Machine-learning estimates, not calculations

zincite (zinc oxide), defect pair of a substitutional rhenium impurity at the zinc site and a substitutional beryllium impurity at the zinc site by ML-DFT-HSE06 => pairing energy (positive = bound) for Be_Zn^{0} + Re_Zn^{+} ⇌ (Be_Zn–Re_Zn)^{+} 0.09 eV
monoclinic zirconium dioxide (space group P21/c), defect pair of iron in an interstitial position and fluorine in an interstitial position by estimated DFT-HSE06 => pairing energy (positive = bound) for Fermi energy at mid-gap 0.46 eV
cuprite copper(I) oxide (space group Pn-3m), Cr_i migration, +1 charge state by ML-estimated DFT-r2SCAN => migration barrier 0.5 eV
monoclinic HfO2 (space group P21/c), I on O's site next to interstitial F by ML-estimated DFT-HSE06 => pairing energy (positive = bound) for I_O^{5+} + F_i^{+} ⇌ (I_O–F_i)^{6+} 1.74 eV
wurtzite AlN (space group P63mc), Ca on Al's site next to Se on N's site by ML-estimated DFT-HSE06 => pairing energy (positive = bound) for Ca_Al^{-} + Se_N^{+} ⇌ (Ca_Al–Se_N)^{0} 0.59 eV
corundum (aluminum oxide), defect pair of a missing aluminum atom and a substitutional iron impurity at the aluminum site by ML-estimated DFT-HSE06 => pairing energy (positive = bound) for Fe_Al^{+} + v_Al^{2+} ⇌ (Fe_Al–v_Al)^{3+} -0.23 eV
zinc-blende aluminum arsenide (space group F-43m), interstitial vanadium diffusion, -1 charge state by ML-estimated DFT-r2SCAN => migration barrier 1.26 eV
HfZrO4 (space group Pc), Sc on Zr's site next to Si on Hf's site, an ordered alloy by ML-estimated DFT-HSE06 => pairing energy (positive = bound) for neutral defects 0.62 eV
rutile titanium dioxide (space group P42/mnm), defect pair of copper in an interstitial position and a substitutional barium impurity at the titanium site by surrogate DFT-HSE06 (remark: shallow levels aren't counted) => trap level Et − Ev (+/0) 0.87 eV
MgO (space group Fm-3m), interstitial Be next to interstitial Li by surrogate DFT-HSE06 (remark: shallow levels aren't counted) => trap level Et − Ev (+/0) 6.45 eV
alpha-germanium, defect pair of zinc on a lattice site and indium on a lattice site by surrogate DFT-HSE06 => pairing energy (positive = bound) for In_Ge^{-} + Zn_Ge^{2-} + 2 h⁺ ⇌ (In_Ge–Zn_Ge)^{-} 0.06 eV
4H-SiC (space group P63mc), As on Si's site next to Mg on C's site by ML-DFT-HSE06 => pairing energy (positive = bound) for As_Si^{+} + Mg_C^{0} ⇌ (As_Si–Mg_C)^{+} 1.1 eV